Output of a DFT surrogate:

crystalline Mo3NbN4/Al2O3 stack; ML-r2SCAN meta-GGA (remark: a learned potential made the glass; this method failed a lab check); Φ_m,eff: 3.6 eV
CrZn/ZrO2 stack; ML-r2SCAN meta-GGA (remark: a learned potential made the glass; this method failed a lab check); Φ_m,eff: 3.9 eV
crystalline NbTiC2 on amorphous ZrO2 with 4.5 O/nm² between them; ML-r2SCAN meta-GGA (remark: a learned potential made the glass; this method failed a lab check); Φ_m,eff: 3.7 eV
Fe3W on amorphous HfO2; ML-r2SCAN meta-GGA (remark: a learned potential made the glass; this method failed a lab check); Φ_m,eff: 4.1 eV
largely disordered CuNb/Al2O3 stack; ML-r2SCAN meta-GGA (remark: a learned potential made the glass; this method failed a lab check); Φ_m,eff: 4.0 eV
Ag3Ca/Al2O3 stack; ML-r2SCAN meta-GGA (remark: a learned potential made the glass; this method failed a lab check); Φ_m,eff: 3.4 eV
Ni3Ca/SiO2 stack; ML-r2SCAN meta-GGA (remark: a learned potential made the glass; this method failed a lab check); Φ_m,eff: 3.2 eV
Sr3Pd/Al2O3 stack; ML-r2SCAN meta-GGA (remark: a learned potential made the glass; this method failed a lab check); Φ_m,eff: 3.2 eV
PdAl/ZrO2 stack; ML-r2SCAN meta-GGA (remark: a learned potential made the glass; this method failed a lab check); Φ_m,eff: 3.9 eV
Ru3Ta on amorphous SiO2; ML-r2SCAN meta-GGA (remark: a learned potential made the glass; this method failed a lab check); Φ_m,eff: 4.2 eV
Ta3Pd on amorphous ZrO2; ML-r2SCAN meta-GGA (remark: a learned potential made the glass; this method failed a lab check); Φ_m,eff: 4.0 eV
Hf3Al/HfO2 stack, with 4.5 interfacial O atoms per nm²; ML-r2SCAN meta-GGA (remark: a learned potential made the glass; this method failed a lab check); Φ_m,eff: 3.6 eV